Output of a DFT surrogate for real and hypothetical materials (not first-principles results).

Within ML-HSE06+SOC, the indium phosphide/Zn₀.₁₂₅Cd₀.₈₇₅S₀.₆₂₅Se₀.₃₇₅ heterojunction, pseudomorphic on InP(110) (remark: this method failed a lab check) is found to have a VBO (first layer relative to the second layer) of 0.66 eV. Within ML-HSE06+SOC, ZnS0.3125Te0.6875/In0.25Al0.75As0.625Sb0.375 on GaAs(001) (remark: this method failed a lab check) is found to have a VBO (first layer relative to the second layer) of -0.42 eV. the In₀.₂₅Al₀.₇₅As₀.₁₂₅P₀.₈₇₅/GaAs₀.₂₅P₀.₇₅ heterojunction, pseudomorphic on Al₀.₃₁₂₅Ga₀.₆₈₇₅As(001) was studied in ML-HSE06+SOC (remark: this method failed a lab check), where its VBO (first layer relative to the second layer) equals -0.57 eV. In0.6875Al0.3125As0.75Sb0.25/InSb on InP(001) was studied in ML-HSE06+SOC (remark: this method failed a lab check), where its VBO (first layer relative to the second layer) equals -0.90 eV. In0.5Ga0.5As/ZnS0.5Se0.5 on ZnSe(001) was studied in ML-HSE06+SOC (remark: this method failed a lab check), where its VBO (first layer relative to the second layer) equals 1.27 eV. the Al₀.₀₆₂₅Ga₀.₉₃₇₅Sb/In₀.₈₇₅Al₀.₁₂₅As₀.₁₈₇₅P₀.₈₁₂₅ heterojunction, pseudomorphic on In₀.₉₃₇₅Ga₀.₀₆₂₅As(001) was studied in ML-HSE06+SOC (remark: this method failed a lab check), where its VBO (first layer relative to the second layer) equals 0.85 eV. Within ML-HSE06+SOC, InAs/Cd0.375Mg0.625S0.125Se0.6875Te0.1875 on InP(001) (remark: this method failed a lab check) is found to have a VBO (first layer relative to the second layer) of 1.06 eV. Within ML-HSE06+SOC, the Cd₀.₉₃₇₅Mg₀.₀₆₂₅Se/indium arsenide heterojunction, pseudomorphic on In₀.₇₅Al₀.₂₅As(001) (remark: this method failed a lab check) is found to have a VBO (first layer relative to the second layer) of -0.86 eV. Within ML-HSE06+SOC, the In₀.₃₇₅Al₀.₆₂₅N/Hg₀.₀₆₂₅Cd₀.₂₅Zn₀.₆₈₇₅O heterojunction, pseudomorphic on ZnO(10−10) (remark: this method failed a lab check) is found to have a VBO (first layer relative to the second layer) of -0.21 eV. Within ML-HSE06+SOC, the In₀.₁₈₇₅Al₀.₁₂₅Ga₀.₆₈₇₅As/aluminum arsenide heterojunction, pseudomorphic on In₀.₇₅Al₀.₂₅As(001) (remark: this method failed a lab check) is found to have a VBO (first layer relative to the second layer) of 0.43 eV. Within ML-HSE06+SOC, In0.8125Al0.1875As0.375P0.625/InP on InP(110) (remark: this method failed a lab check) is found to have a VBO (first layer relative to the second layer) of 0.11 eV. Within ML-HSE06+SOC, the cadmium selenide/CdSe₀.₆₈₇₅Te₀.₃₁₂₅ heterojunction, pseudomorphic on CdTe(001) (remark: this method failed a lab check) is found to have a VBO (first layer relative to the second layer) of -0.20 eV. In0.6875Al0.3125As/In0.5Al0.375Ga0.125As on GaSb(110) was studied in ML-HSE06+SOC (remark: this method failed a lab check), where its VBO (first layer relative to the second layer) equals -0.01 eV. Within ML-HSE06+SOC, the In₀.₀₆₂₅Ga₀.₉₃₇₅As/In₀.₇₅Ga₀.₂₅P heterojunction, pseudomorphic on GaAs(001) (remark: this method failed a lab check) is found to have a VBO (first layer relative to the second layer) of 0.40 eV. the In₀.₅₆₂₅Al₀.₄₃₇₅As/In₀.₃₁₂₅Al₀.₆₈₇₅As₀.₈₁₂₅Sb₀.₁₈₇₅ heterojunction, pseudomorphic on InP(110) was studied in ML-HSE06+SOC (remark: this method failed a lab check), where its VBO (first layer relative to the second layer) equals -0.13 eV. Within ML-HSE06+SOC, the In₀.₄₃₇₅Al₀.₅₆₂₅As₀.₅₆₂₅Sb₀.₄₃₇₅/Al₀.₂₅Ga₀.₇₅As₀.₁₂₅Sb₀.₈₇₅ heterojunction, pseudomorphic on GaSb(001) (remark: this method failed a lab check) is found to have a VBO (first layer relative to the second layer) of -0.39 eV. the Hg₀.₅Cd₀.₅S₀.₆₂₅Se₀.₃₁₂₅Te₀.₀₆₂₅/AlAs₀.₆₂₅Sb₀.₃₇₅ heterojunction, pseudomorphic on InP(001) was studied in ML-HSE06+SOC (remark: this method failed a lab check), where its VBO (first layer relative to the second layer) equals -0.57 eV. the In₀.₁₂₅Ga₀.₈₇₅As₀.₈₁₂₅P₀.₁₈₇₅/In₀.₅₆₂₅Ga₀.₄₃₇₅P heterojunction, pseudomorphic on GaAs(110) was studied in ML-HSE06+SOC (remark: this method failed a lab check), where its VBO (first layer relative to the second layer) equals 0.39 eV. InP/Hg0.375Cd0.375Mg0.25S0.625Se0.375 on GaP(001) was studied in ML-HSE06+SOC (remark: this method failed a lab check), where its VBO (first layer relative to the second layer) equals 0.60 eV. the CdSe₀.₃₁₂₅Te₀.₆₈₇₅/In₀.₂₅Al₀.₇₅As₀.₂₅Sb₀.₇₅ heterojunction, pseudomorphic on In₀.₂₅Al₀.₇₅Sb(001) was studied in ML-HSE06+SOC (remark: this method failed a lab check), where its VBO (first layer relative to the second layer) equals -0.48 eV. InAs0.625P0.375/In0.5625Al0.3125Ga0.125As0.8125Sb0.1875 on InAs0.25P0.75(001) was studied in ML-HSE06+SOC (remark: this method failed a lab check), where its VBO (first layer relative to the second layer) equals -0.17 eV. the Hg₀.₆₈₇₅Cd₀.₀₆₂₅Mg₀.₂₅S₀.₆₈₇₅Te₀.₃₁₂₅/Zn₀.₃₁₂₅Mg₀.₆₈₇₅Te heterojunction, pseudomorphic on ZnTe(001) was studied in ML-HSE06+SOC (remark: this method failed a lab check), where its VBO (first layer relative to the second layer) equals -0.04 eV. the germanium/Zn₀.₆₈₇₅Mg₀.₃₁₂₅S₀.₆₂₅Te₀.₃₇₅ heterojunction, pseudomorphic on ZnSe(001) was studied in ML-HSE06+SOC (remark: this method failed a lab check), where its VBO (first layer relative to the second layer) equals 1.20 eV. the AlAs₀.₂₅P₀.₇₅/germanium heterojunction, pseudomorphic on Si(001) was studied in ML-HSE06+SOC (remark: this method failed a lab check), where its VBO (first layer relative to the second layer) equals -1.65 eV. Within ML-HSE06+SOC, the In₀.₆₂₅Ga₀.₃₇₅As₀.₈₇₅Sb₀.₁₂₅/indium arsenide heterojunction, pseudomorphic on InP(001) (remark: this method failed a lab check) is found to have a VBO (first layer relative to the second layer) of 0.08 eV. the In₀.₁₂₅Al₀.₈₇₅N/Al₀.₆₈₇₅Ga₀.₃₁₂₅N heterojunction, pseudomorphic on Al₀.₈₁₂₅Ga₀.₁₈₇₅N(0001) was studied in ML-HSE06+SOC (remark: this method failed a lab check), where its VBO (first layer relative to the second layer) equals 0.09 eV. ZnS0.625Se0.0625Te0.3125/Al0.875Ga0.125As0.75Sb0.25 on InAs(001) was studied in ML-HSE06+SOC (remark: this method failed a lab check), where its VBO (first layer relative to the second layer) equals -0.34 eV. the aluminum arsenide/InAs₀.₆₈₇₅P₀.₃₁₂₅ heterojunction, pseudomorphic on GaSb(001) was studied in ML-HSE06+SOC (remark: this method failed a lab check), where its VBO (first layer relative to the second layer) equals -0.11 eV. Ge/Al0.875Ga0.125As0.6875P0.3125 on In0.125Ga0.875As(001) was studied in ML-HSE06+SOC (remark: this method failed a lab check), where its VBO (first layer relative to the second layer) equals 1.19 eV. Cd0.75Mg0.25Te/Zn0.1875Mg0.8125S0.0625Te0.9375 on CdTe(001) was studied in ML-HSE06+SOC (remark: this method failed a lab check), where its VBO (first layer relative to the second layer) equals 0.31 eV. Within ML-HSE06+SOC, In0.0625Al0.3125Ga0.625Sb/In0.75Al0.25Sb on AlSb(110) (remark: this method failed a lab check) is found to have a VBO (first layer relative to the second layer) of -0.25 eV. the zinc telluride/gallium arsenide heterojunction, pseudomorphic on ZnSe₀.₅Te₀.₅(110) was studied in ML-HSE06+SOC (remark: this method failed a lab check), where its VBO (first layer relative to the second layer) equals 0.00 eV.